Surrogate-model predictions

A vacant Be site beside Ge in place of one Be atom in wurtzite BeO (P63mc) was studied in estimated HSE06 (remark: shallow levels aren't counted), where its distance of the +2/+1 level below the conduction band equals 9.07 eV.

As on O's site next to Ca on Zr's site in monoclinic ZrO2 was studied in surrogate HSE06 (remark: shallow levels aren't counted), where its distance of the -1/-3 level below the conduction band equals 2.14 eV.

The F_i-Li_i complex in zinc-blende GaP was studied in ML-predicted HSE06 (remark: shallow levels aren't counted), where its distance of the +2/0 level below the conduction band equals 2.21 eV.

An interstitial F atom as a nearest neighbour of Ca at a site normally held by Al in α-Al2O3 was studied in surrogate HSE06 (remark: shallow levels aren't counted), where its +1/0 transition level relative to the CBM (downward) equals 7.54 eV.

Lu on Ca's site next to O on F's site in alpha-CaF2 was studied in ML-HSE06 (remark: shallow levels aren't counted), where its +2/+1 thermodynamic level below the CBM equals 7.85 eV.

Within ML-predicted HSE06, Nb on Hf's site next to a vacancy of O in HfO2 (Pca21) (remark: shallow levels aren't counted) is found to have a charge transition level (+1/0) below the conduction band minimum of 2.26 eV.

Within ML-HSE06, the nearest-neighbour pair of one C atom in an interstitial position and interstitial O in quartz (SiO2) (P3221) (remark: shallow levels aren't counted) is found to have a +2/+1 level below the conduction band minimum of 7.18 eV.

Within ML-predicted HSE06, one Hf atom in place of a host Y atom as a nearest neighbour of the Fe_Y substitutional defect in C-type Y2O3 (remark: shallow levels aren't counted) is found to have a -1/-2 level below the conduction band minimum of 0.24 eV.